| crystal | theory | remark | result |
|---|---|---|---|
| In0.5625Al0.4375P/InP0.6875Sb0.3125 on GaAs(001) | ML-HSE06 + SOC | this method failed a lab check | VBO (In0.5625Al0.4375P − InP0.6875Sb0.3125) -1.2 eV |
| GaSb/HgxZn1−xSe (x = 0.3125), (110) orientation, at the in-plane lattice constant of InP | ML-HSE06 + SOC | this method failed a lab check | VBO (GaSb − Hg0.3125Zn0.6875Se) 1.5 eV |
| ZnS0.6875Te0.3125/Zn0.6875Cd0.3125S0.375Se0.625 on GaAs(001) | ML-HSE06 + SOC | this method failed a lab check | VBO (ZnS0.6875Te0.3125 − Zn0.6875Cd0.3125S0.375Se0.625) 0.5 eV |
| Al0.75Ga0.25Sb/CdS0.5Se0.4375Te0.0625 on GaSb(110) | ML-HSE06 + SOC | this method failed a lab check | VBO (Al0.75Ga0.25Sb − CdS0.5Se0.4375Te0.0625) 1.4 eV |
| Al0.5Ga0.5As0.5P0.5/Si1−xSnx (x = 0.09375), (110) orientation, at the in-plane lattice constant of Si0.8125Ge0.1875 | ML-HSE06 + SOC | this method failed a lab check | VBO (Al0.5Ga0.5As0.5P0.5 − Si0.90625Sn0.09375) -0.5 eV |
| CdS1−xSex (x = 0.9375)/InxAl1−xAs (x = 0.6875), (001) orientation, at the in-plane lattice constant of InP | ML-HSE06 + SOC | this method failed a lab check | VBO (CdS0.0625Se0.9375 − In0.6875Al0.3125As) -0.6 eV |
| InxGa1−xSb (x = 0.5)/InxGa1−xAs (x = 0.625), (001) orientation, at the in-plane lattice constant of InP | ML-HSE06 + SOC | this method failed a lab check | VBO (In0.5Ga0.5Sb − In0.625Ga0.375As) 1.0 eV |
| In0.25Ga0.75Sb/In0.5Ga0.5As0.25Sb0.75 on GaSb(001) | ML-HSE06 + SOC | this method failed a lab check | VBO (In0.25Ga0.75Sb − In0.5Ga0.5As0.25Sb0.75) 0.1 eV |